Rough figures, taken from calculations and perturbed at random

Within approximate HSE06 hybrid DFT, a pair made of beryllium incorporated on the silicon sublattice and gallium incorporated on the silicon sublattice in 4H-SiC is found to have a binding energy (positive if they attract) (Fermi level at the conduction band's bottom) of -1.19 eV. A cadmium divacancy in CdTe was studied in approximate HSE06 hybrid DFT (remark: v_Cd–v_Cd can rearrange into a lower defect), where its binding energy (positive if they attract) (v_Cd(-2) + v_Cd(-1) → v_Cd–v_Cd(-3)) equals -0.25 eV. F on O's site next to interstitial H in InGaZnO4 [P2/m] (an ordered alloy) was studied in approximate HSE06 hybrid DFT, where its binding energy (positive if they attract) (F_O(+1) + H_i(+1) → F_O–H_i(+2)) equals -0.1 eV. Within approximate HSE06 hybrid DFT, a pair made of carbon incorporated on the oxygen sublattice and a vacancy on the oxygen sublattice in orthorhombic HfO2 [#29] is found to have a binding energy (positive if they attract) (between neutral defects) of 3.38 eV. A pair made of aluminum incorporated on the titanium sublattice and fluorine incorporated on the oxygen sublattice in rutile (TiO2) was studied in approximate HSE06 hybrid DFT (remark: sensitive to the host's soft mode), where its binding energy (positive if they attract) (Fermi level at the host's own trapped electron's level) equals -0.05 eV. Within approximate HSE06 hybrid DFT, a pair made of hafnium incorporated on the zirconium sublattice and an interstitial fluorine atom in monoclinic ZrO2 (remark: Hf_Zr–F_i can rearrange into a lower defect; F_i can rearrange into a lower defect) is found to have a binding energy (positive if they attract) (Fermi level at mid-gap) of 0.08 eV. A pair made of nitrogen incorporated on the oxygen sublattice and an interstitial hydrogen atom in MgO was studied in approximate HSE06 hybrid DFT, where its binding energy (positive if they attract) (between neutral defects) equals 5.7 eV. Within approximate HSE06 hybrid DFT, a vacancy of O next to interstitial H in tetragonal SrTiO3 [I4/mcm] (remark: sensitive to the host's soft mode; the perfect host can distort, which the reference lacks; the atom fills the vacancy) is found to have a binding energy (positive if they attract) (v_O(+2) + H_i(+1) + 2 e⁻ → v_O–H_i(+1)) of 1.84 eV. Within approximate HSE06 hybrid DFT, In on Ga's site next to Si on As's site in zinc-blende GaAs [F-43m] (remark: In_Ga–Si_As(0) may not be converged) is found to have a binding energy (positive if they attract) (between neutral defects) of 0.37 eV. A pair made of silicon incorporated on the arsenic sublattice and an interstitial hydrogen atom in cubic BAs was studied in approximate HSE06 hybrid DFT, where its binding energy (positive if they attract) (Si_As(-1) + H_i(+1) → Si_As–H_i(0)) equals 1.37 eV. Within approximate HSE06 hybrid DFT, a pair made of hafnium incorporated on the indium sublattice and nitrogen incorporated on the oxygen sublattice in bixbyite In2O3 [#206] is found to have a binding energy (positive if they attract) (between neutral defects) of 1.34 eV. A pair made of phosphorus incorporated on the silicon sublattice and phosphorus incorporated on the silicon sublattice in hafnon (HfSiO4) was studied in approximate HSE06 hybrid DFT, where its binding energy (positive if they attract) (P_Si(-1) + P_Si(-1) → P_Si–P_Si(-2)) equals -0.02 eV.